Compound  Space group  Case  Method  Remark  Result
Pd₈Cr₃Ta₂Pa₃(130) slab  Pnma, No. 62  -  ML-r²SCAN  -  WF 3.96 eV
C₄H₁₈Ca₂Cl₄O₈  P2₁/c, No. 14  -  ML-r2SCAN+rVV10  -  modulus of rigidity 11.4 GPa
BaBiVO5  P-1  -  ML-PBEsol  -  estimated bandgap energy 2.93 eV
Be₃Ni electrode on a-HfO₂  -  -  ML-r²SCAN  a learned potential made the glass  work per unit area to separate the interface without relaxation 3.35 J m-2
Cd₀.₉₃₇₅Mg₀.₀₆₂₅S₀.₅₆₂₅Te₀.₄₃₇₅/Al₀.₅Ga₀.₅As interface grown on InP(110)  -  -  ML-HSE06+SOC  this method failed a lab check  E_c(Al₀.₅Ga₀.₅As) - E_c(Cd₀.₉₃₇₅Mg₀.₀₆₂₅S₀.₅₆₂₅Te₀.₄₃₇₅) 0.36 eV
MgO-B₂O₃-La₂O₃ glass (molar ratio 83.7:11:5.2)  -  -  ML-r²SCAN  a learned potential made the glass  zero-frequency dielectric constant 10.9
BaLi2Ti4MnO12  C2  -  ML-r²SCAN  -  compression modulus 124 GPa
LaScO2S  P4mm  -  ML-r²SCAN  -  effective mass of a hole (m*_h) 1.37 m_0
HfS2  P-3m1  P on S's site, in the growth that favours it most  ML-r2SCAN+rVV10 with HSE06 band edges  further charges may be stable  defect formation enthalpy with the Fermi energy at midgap 1.58 eV
Ir(001) on a rhenium diboride-type ReB₂(112̄0) substrate  -  -  ML-r2SCAN+rVV10  this method failed a lab check  work of separation W_sep 5.91 J m-2
V₄P₆Pd₃Pt₃(111) slab  Fmm2, No. 42  -  ML-r²SCAN  -  WF 4.75 eV
1L-ZrS₂ on a Rh(110) electrode  -  -  ML-r2SCAN+rVV10  -  energy per unit area to separate the interface into unrelaxed slabs 2.37 J m-2
Pb₂ZrTiO₆(100) [perovskite (110)]/Y₃TaO₇(110) junction  -  -  ML-r2SCAN+rVV10 with HSE06 band edges  -  E_v(Pb₂ZrTiO₆) - E_v(Y₃TaO₇) 0.64 eV
Y2NbIr4Si3  P-4m2  -  ML-r²SCAN  -  formation energy per atom -1.05 eV per atom
SnIn₂S₄  Cmcm, No. 63  substitutional Mg on the Sn site (Mg_Sn)  ML-r2SCAN with HSE06 band edges  further charges may be stable  E(0/-) - E_VBM 0.93 eV
PrAlO₃(112̄0) on Al₄C₃(0001)  -  -  ML-r2SCAN+rVV10  this method failed a lab check  work of separation W_sep 0.97 J m-2
Cs₄La₄Po₃  C2/m, No. 12  -  ML-r2SCAN+rVV10  -  formation energy per atom -0.80 eV per atom
Zn₈Si₁₆P₃  I4/mmm, No. 139  -  ML-r²SCAN  -  compression modulus 87 GPa
GaCdAgSe₃(310) slab  C222₁, No. 20  -  ML-r2SCAN+rVV10  -  surface energy per unit area 0.49 J m-2
Ba₄CuPdSr₂  Amm2, No. 38  -  ML-r²SCAN  -  Drude plasma energy ħΩ_p 1.79 eV
TaSn₂ in contact with CdTe(001)  -  -  ML-r2SCAN with HSE06 band edges  this method failed a lab check  Schottky barrier to the conduction band 0.47 eV
Cs2NiSe16  P4212  -  ML-HSE06  -  estimated bandgap energy 1.71 eV
AlAs₀.₅P₀.₅/Al₀.₈₇₅Ga₀.₁₂₅As₀.₀₆₂₅P₀.₉₃₇₅ interface grown on GaAs(110)  -  -  ML-HSE06+SOC  this method failed a lab check  E_c(Al₀.₈₇₅Ga₀.₁₂₅As₀.₀₆₂₅P₀.₉₃₇₅) - E_c(AlAs₀.₅P₀.₅) -0.09 eV
ZrSc₂ZnS₆  C2/m, No. 12  neutral vacancy on the S sublattice (V_S), S-rich  ML-r2SCAN+rVV10  -  defect formation energy 3.58 eV